Estimated by a model fitted to DFT

polar orthorhombic hafnium oxide (Pca2_1), O on the Hf site neighboring Ba replacing Hf by surrogate HSE06 -> binding energy (positive if they attract) (Ba_Hf(-2) + O_Hf(-2) → Ba_Hf–O_Hf(-4)) 0.89 eV